Throughout this document, values are a machine-learned model's estimates of what the named functional would produce, not calculations or measurements. Some random noise has been added.

Within estimated r²SCAN, the best-site segregation energy for carbon on the Ge sublattice at the plane of contact between Hf and Ge(110) (remark: an idealized interface) comes to -1.52 eV.
With the estimated r²SCAN functional, the interface segregation energy (lowest-energy interface site minus semiconductor bulk site) for the LaSn3/Si(001) interface with an extra vanadium atom between lattice sites (remark: an idealized interface) works out to -1.0 eV.
Property: interface segregation energy (referenced to the dopant inside the semiconductor, negative if the best interface site attracts it); system: the ZrGe (FeB type)/SiGe(001) heterointerface hosting the Zr_i defect (remark: an idealized interface); estimated r²SCAN value: -2.4 eV.
Estimated best-site segregation energy (interface minus semiconductor interior) for a substitutional nitrogen atom at the interface between Ni and Si(001) (remark: an idealized interface) (estimated r²SCAN): -2.5 eV.
For the segregation energy of an interface between Ir2Si and Ge(110) containing silicon substituting for Ge (remark: an idealized interface), estimated r²SCAN yields -0.5 eV.
The interface segregation energy (lowest-energy interface site minus semiconductor bulk site) obtained with estimated r²SCAN for ruthenium at an interstitial site at the interface between LaGe (relaxed from COD 7222537) and Si(111) (remark: an idealized interface) is about -2.3 eV.
Our estimated r²SCAN estimate of the best-site segregation energy for the Er2Pt/Si(001) heterointerface hosting substitutional germanium (remark: an idealized interface) is about -0.20 eV.
